Surrogate-model predictions

At the ML-predicted HSE06 level, a nearest-neighbor pair of a F atom at an interstitial site and Ga on the Si site in hafnon, HfSiO4 shows a binding energy (positive if they attract) (Ga_Si(0) + F_i(0) → Ga_Si–F_i(0)) of 1.23 eV.

According to ML-estimated HSE06, the first-neighbour pair formed by Hf on the Ga sublattice and a vacancy on the Ga sublattice in wurtzite GaN (P63mc) has a complex binding energy with E_F at the valence band's top of -0.31 eV.

According to ML-estimated HSE06, the first-neighbour pair formed by a vacancy left by a missing O atom and Be substituting for Y in cubic Y2O3 has a defect-pair binding energy for Be_Y(-1) + v_O(+1) → Be_Y–v_O(0) of 1.03 eV.

At the estimated HSE06 level, the Ca_Al-N_As complex in zinc-blende AlAs shows a binding energy (positive if they attract) (Ca_Al(-1) + N_As(0) → Ca_Al–N_As(-1)) of 0.85 eV.